Predictions of a model fitted to DFT for real and hypothetical materials

With ML-r²SCAN, we obtain for CaPd2 in R-3m a predicted electronic band gap of 0.00 eV.